Surrogate-model predictions

- gallium monoarsenide, F_i-Li_Ga associate: ML-HSE (remark: shallow levels aren't counted) transition level ε(0/−) measured from the VBM 0.2 eV
- hafnon (hafnium(IV) silicate), Ge_Si-Ag_Si associate: surrogate HSE (remark: shallow levels aren't counted) transition level ε(0/−) measured from the VBM 1.37 eV
- wurtzite AlN (P63mc), W on Al's site next to interstitial H: ML-estimated HSE (remark: shallow levels aren't counted) transition level ε(−/2−) measured from the VBM 5.44 eV
- gallium mononitride, Ga_i-Cu_Ga associate: surrogate HSE (remark: shallow levels aren't counted) transition level ε(2+/+) measured from the VBM 0.06 eV